Machine-learning estimates, not calculations

{"formula": "theta-Al2O3", "sg": "C2/m", "case": "Ge_Al-Se_O pair", "xc": "estimated HSE06", "remark": "shallow levels aren't counted", "thermodynamic +3/+2 level above the valence band [eV]": 0.3}
{"formula": "α-quartz SiO2", "case": "Al_Si-N_O pair", "xc": "ML-predicted HSE06", "remark": "shallow levels aren't counted", "transition level above valence band (0/-1) [eV]": 3.03}
{"formula": "beta-Ga2O3", "sg": "C2/m", "case": "complex of calcium in place of one gallium atom and an extra, interstitial fluorine atom", "xc": "surrogate HSE06", "remark": "shallow levels aren't counted", "position of the 0/-1 level above the VBM [eV]": 1.23}
{"formula": "HfZrO4", "sg": "Pc", "case": "nearest-neighbour pair of one Na atom in an interstitial position and Zn at a site normally held by Hf, an ordered alloy", "xc": "ML-HSE06", "remark": "shallow levels aren't counted", "energy of the 0/-1 transition above the valence band top [eV]": 0.95}
{"formula": "silicon", "case": "C_i defect directly beside a vacancy left by a missing Si atom", "xc": "ML-predicted HSE06", "remark": "shallow levels aren't counted", "position of the +1/0 level above the VBM [eV]": 0.27}
{"formula": "monoclinic HfO2", "case": "nearest-neighbour pair of W on the Hf sublattice and the Li_Hf substitutional defect", "xc": "ML-HSE06", "remark": "shallow levels aren't counted", "-2/-3 thermodynamic level (from VBM) [eV]": 4.28}
{"formula": "monoclinic ZrO2", "case": "single Cl atom replacing O adjacent to one Sn atom in place of a host Zr atom", "xc": "surrogate HSE06", "remark": "shallow levels aren't counted", "ε(+4/+3) referenced to the valence band edge [eV]": 0.01}